- Ca₂Co (C2/m), (0 0 1) slab: ML-r2SCAN+rVV10 specific surface energy 0.46 J m⁻²
- Cs₂O(0001)/BiOF(001) heterojunction: ML-r2SCAN+rVV10 with HSE06 band edges VBO (Cs₂O relative to BiOF) 3.76 eV
- interface of Al₀.₁₈₇₅Ga₀.₈₁₂₅P₀.₆₂₅Sb₀.₃₇₅ with In₀.₈₁₂₅Ga₀.₁₈₇₅As₀.₆₈₇₅P₀.₃₁₂₅, strained to InP (001): ML-HSE06 + SOC (remark: this method failed a lab check) VBO (Al₀.₁₈₇₅Ga₀.₈₁₂₅P₀.₆₂₅Sb₀.₃₇₅ relative to In₀.₈₁₂₅Ga₀.₁₈₇₅As₀.₆₈₇₅P₀.₃₁₂₅) 0.30 eV
- gallium sesquiselenide (Ga₂Se₃) (Imm2), (0 1 0) slab, from the bulk band edges: ML-DFT (r2SCAN) VBM depth below vacuum 5.69 eV